{"formula": "orthorhombic Ti7Ge", "sg": "Pmmn, orthorhombic", "xc": "ML-r2SCAN", "remark": "without LO-TO splitting", "maximum zone-center phonon frequency (no LO-TO splitting) [cm⁻¹]": 293}